Neural-network predictions for real and hypothetical materials (not simulated directly).

an ML model of a dielectric-dependent hybrid+SOC run on KTaO3/Ba0.5Ca0.5Hf0.25Ti0.75O3 grown on K0.5Na0.5TaO3(001) (remark: this method failed a lab check) finished: VBO (KTaO3 relative to Ba0.5Ca0.5Hf0.25Ti0.75O3) = -0.19 eV